Estimated by a model fitted to DFT

Within ML-r²SCAN+rVV10, tetragonal V3B2(100) deposited on cubic CoCr2O4(100) (remark: this method failed a lab check: work of separation) is found to have an interfacial work of separation of 4.3 J m-2.
Within ML-r²SCAN+rVV10, hexagonal Zn(0001) deposited on tetragonal BaTiO3(210) (remark: this method failed a lab check: work of separation) is found to have an interfacial work of separation of 1 J m-2.
tetragonal YSi2(001) deposited on tetragonal K2PtCl4(111) was studied in ML-r²SCAN+rVV10 (remark: this method failed a lab check: work of separation), where its interfacial work of separation equals 0.4 J m-2.
Within ML-r²SCAN+rVV10, orthorhombic FeAl3Si2(001) deposited on cubic Cu3Au(100) is found to have an interfacial work of separation of 3.4 J m-2.
rhombohedral Ti8C5(0001) deposited on tetragonal FeNi(001) was studied in ML-r²SCAN+rVV10, where its interfacial work of separation equals 5 J m-2.
Within ML-r²SCAN+rVV10, I41md TaAs(101) on Imma Zn2SnO4(100) [spinel (110)] (remark: this method failed a lab check: work of separation) is found to have an interfacial work of separation of 2.6 J m-2.
Within ML-r²SCAN+rVV10, Fm-3m HoS(100) on Pm-3m YZn(110) is found to have an interfacial work of separation of 1.4 J m-2.
CsCl-type HoMg(110) deposited on anti-ThCr2Si2-type Gd2BiO2(103) was studied in ML-r²SCAN+rVV10, where its interfacial work of separation equals 1.9 J m-2.
Within ML-r²SCAN+rVV10, hexagonal VB2(10-12) deposited on NaCl-type TbAs(100) is found to have an interfacial work of separation of 2.5 J m-2.
CsCl-type YbPd(110) deposited on CrSi2-type NbGe2(10-11) was studied in ML-r²SCAN+rVV10, where its interfacial work of separation equals 2.6 J m-2.
tetragonal CdAs2(100) deposited on high-temperature hexagonal BaAl2O4(0001) was studied in ML-r²SCAN+rVV10, where its interfacial work of separation equals 0.8 J m-2.
Within ML-r²SCAN+rVV10, cubic ScSe(100) deposited on hexagonal SrPd5(10-10) is found to have an interfacial work of separation of 2.8 J m-2.
body-centered cubic Li(111) deposited on cubic LaCd(111) was studied in ML-r²SCAN+rVV10, where its interfacial work of separation equals 1.5 J m-2.
Within ML-r²SCAN+rVV10, hexagonal Ru(10-10) deposited on cubic ScNiSb(110) (remark: this method failed a lab check: work of separation) is found to have an interfacial work of separation of 3.6 J m-2.
Within ML-r²SCAN+rVV10, cubic Fe4N(100) deposited on cubic MgSe(100) (remark: this method failed a lab check: work of separation) is found to have an interfacial work of separation of 1.7 J m-2.
orthorhombic CrB(010) deposited on hexagonal ScTe(10-11) was studied in ML-r²SCAN+rVV10, where its interfacial work of separation equals 3.3 J m-2.
MgCu2-type ZrW2(110) deposited on orthorhombic Na2PtO2(011) was studied in ML-r²SCAN+rVV10 (remark: this method failed a lab check: work of separation), where its interfacial work of separation equals 1.4 J m-2.
orthorhombic ScGe2(010) deposited on cubic Laves phase YRh2(111) was studied in ML-r²SCAN+rVV10, where its interfacial work of separation equals 3.5 J m-2.
Cu(001) on Ni2Si(100) (Co2Si structure) was studied in ML-r²SCAN+rVV10 (remark: this method has passed no lab check, and failed one on pairs that react), where its interfacial work of separation equals 3.2 J m-2.
Within ML-r²SCAN+rVV10, hexagonal WC(10-11) deposited on cubic FeCo(110) is found to have an interfacial work of separation of 4.4 J m-2.
P6422 TaSi2(0001) on P6/mmm TiB2(10-11) was studied in ML-r²SCAN+rVV10, where its interfacial work of separation equals 4.1 J m-2.
Fm-3m ZrO2(111) on P21/c SrBiO3(011) was studied in ML-r²SCAN+rVV10, where its interfacial work of separation equals 0.9 J m-2.
cubic LaRh2(111) deposited on monoclinic MoO2(100) was studied in ML-r²SCAN+rVV10, where its interfacial work of separation equals 2.1 J m-2.
Within ML-r²SCAN+rVV10, antifluorite Rh2P(100) deposited on bcc Cr(100) is found to have an interfacial work of separation of 5 J m-2.